Estimates, from a fitted model

By comparison, the ML-estimated formation energy of BrO₄Tm₃ is -3.74 eV/atom.
By comparison, the ML-estimated formation energy of AsH₃O₅Zn is -1.35 eV/atom.
By comparison, the ML-estimated formation energy of Na₈SiTe₆ is -0.82 eV/atom.
By comparison, the ML-estimated formation energy of Be₅Zr [P6/mmm, no. 191] is -0.32 eV/atom.